To the reader: each result here is what a machine-learned model estimates the named functional would give, not a calculation or measurement. Some random noise has been added.

System: an overlayer of Rh(111) on delafossite-type PtCoO2(11-20) with 4.3 atoms of N per square nanometre at the buried interface (remark: this method has passed no lab check, and failed one on pairs that react); functional: ML-r2SCAN+rVV10; work of separation after relaxation: 2.2 J/m2.
The short answer is that the ML-HSE06 pair binding energy (energy of the isolated neutral defects minus that of the neutral pair) for the Co-on-Ge substitution and the Cr interstitial side by side in quartz-type GeO2 is 5.6 eV.
Density functional theory with ML-HSE06 puts the binding energy (drop in energy from two distant neutral defects to one neutral pair) for the Cr-on-Ga substitution directly beside the Te_O substitutional defect in β-Ga2O3 at 0.5 eV.
Here the segregation energy (negative when the best interface site is more stable than a site inside the semiconductor) for the N_Si substitutional defect at the interface of Hf3Si2 on Si(111) (remark: an idealized interface) is given by ML-r2SCAN as about -3.13 eV.
We report the ML-r2SCAN minimum segregation energy (interface minus semiconductor interior, at the most favourable site) for the P-on-Si substitution in the interfacial region of NiSb/Si(001) (remark: an idealized interface) as -1.1 eV.
According to ML-HSE06, the defect-defect binding energy for a pair of adjacent defects in θ-Al2O3 comprising Cd substituting for Al and the Au-on-Al substitution (remark: all defects neutral) equals 1.4 eV.
Property: binding energy (cost of moving the two defects far apart, all species neutral); system: Te occupying one As site paired with a single H atom replacing As at nearest-neighbour distance in In0.5Ga0.5As, with In and Ga in alternate (001) planes (the real alloy is mostly random); ML-HSE06 value: 0.8 eV.
The short answer is that the ML-HSE06 pair binding energy for a pair of adjacent defects in ZnTe (F-43m) comprising substitutional Mn on the Zn site and Mn at an interstitial site (remark: all defects neutral) is 2.4 eV.
If you need the pair binding energy (energy of the isolated neutral defects minus that of the neutral pair) for a single Cr atom replacing Ge immediately neighbouring substitutional As on the Ge site in rutile GeO2, ML-HSE06 gives 3.3 eV.
For F at an interstitial site where Ta3Sn meets Si(110) (remark: an idealized interface), the ML-r2SCAN segregation energy (final minus initial energy as the dopant leaves the semiconductor interior for the best interface site) is -1.3 eV.
The value we adopt for the ML-r2SCAN interfacial segregation energy (energy at the preferred interface site, taking the semiconductor interior as zero) of interstitial Na at the boundary between Si(110) and a film of VN (remark: an idealized interface) is -1.8 eV.
Within ML-HSE06, the complex binding energy (sum of the two neutral formation energies minus that of the neutral pair) for one B atom in an interstitial position and Ru substituting for Ti in adjacent positions in the rutile TiO2 lattice comes to 3.50 eV.
If ML-r2SCAN+rVV10 is used for the Pb(111)/B-ended TaB2(0001) (aluminium diboride structure) interface with H at 0.86 monolayer coverage (remark: this method has passed no lab check, and failed one on pairs that react), the resulting work of separation after relaxation is 0.49 J/m².
In this work, the relaxed work of separation for the V(110)-on-bixbyite-type Y2O3(110) interface carrying an amount of H equivalent to 0.75 ML (remark: this method failed a lab check: a work of adhesion's change between two substrates) at the ML-r2SCAN+rVV10 level is about 1.00 J/m².
Result for an interstitial Au atom at an interface site in the VB/Ge(001) stack (remark: an idealized interface), ML-r2SCAN level, interfacial dopant segregation energy: -2.6 eV.
For substitutional Ag on the Al site next to the N-on-O substitution in Al2O3 (C2/m), the ML-HSE06 neutral complex binding energy is 1.1 eV.
For Cl occupying one N site with one Ta atom in an interstitial position as its nearest neighbour in bulk hexagonal BN, the ML-HSE06 neutral-pair binding energy (positive when the pair is more stable than its separate neutral parts) is 2.63 eV.
The entry for Ag(001) deposited over 7.0e14 atoms/cm² of C on delafossite-type PtCoO2(01-12) (remark: this method has passed no lab check, and failed one on pairs that react) records the ML-r2SCAN+rVV10 relaxed work of separation (cost per unit area of detaching the film, with the impurity on the more favourable face) as 0.7 J/m2.
